Surrogate-model predictions

According to ML-r2SCAN+rVV10, Fm-3m Cu(111) on P312 SrGeTeO6(11-22) (remark: this method failed a lab check: work of separation) has a work of separation of 1.33 J/m². At the ML-r2SCAN+rVV10 level, a Ti2O(0001)/cubic CuI(100) junction (remark: this method failed a lab check: work of separation) shows a work of separation of 2.12 J/m². At the ML-r2SCAN+rVV10 level, a NiSb2(010)/ZrSi2(010) junction shows a work of separation of 2.14 J/m². According to ML-r2SCAN+rVV10, a PtSi(100)/SrGd2O4(100) junction (remark: this method failed a lab check: work of separation) has a work of separation of 1.8 J/m². According to ML-r2SCAN+rVV10, Pm-3m MgPd(110) on P4/mmm CuAu(101) has a work of separation of 2.56 J/m². According to ML-r2SCAN+rVV10, a ScAl3(110)/Mn5Ge3(10-10) junction has a work of separation of 2.56 J/m². At the ML-r2SCAN+rVV10 level, Pca21 HfO2(100) on P-3m1 Er2O2Se(0001) shows a work of separation of 1.4 J/m². At the ML-r2SCAN+rVV10 level, Im-3m Nb(110) on P63/mmc CuS(0001) shows a work of separation of 4.22 J/m². At the ML-r2SCAN+rVV10 level, Zn(0001) on Ni2Si(210) (Co2Si structure) (remark: this method has passed no lab check, and failed one on pairs that react) shows a work of separation of 2.27 J/m². At the ML-r2SCAN+rVV10 level, a TbZn(110)/Ni3Sn4(001) junction shows a work of separation of 2.27 J/m². At the ML-r2SCAN+rVV10 level, a RuB2(001)/Mg(0001) junction shows a work of separation of 3.15 J/m². At the ML-r2SCAN+rVV10 level, a ThNi2(10-11)/CoSn2(110) junction shows a work of separation of 2.63 J/m². At the ML-r2SCAN+rVV10 level, Fm-3m ErAs(100) on Pmmn Cu3Al(021) shows a work of separation of 1.92 J/m². At the ML-r2SCAN+rVV10 level, a Ni3Si(100)/TiO(201) junction shows a work of separation of 3.43 J/m². According to ML-r2SCAN+rVV10, a Cu(100)/Cu2HgSiSe4(010) junction (remark: this method failed a lab check: work of separation) has a work of separation of 1.31 J/m². According to ML-r2SCAN+rVV10, a ZrS(001)/AlN(10-10) junction (remark: this method failed a lab check: work of separation) has a work of separation of 0.75 J/m².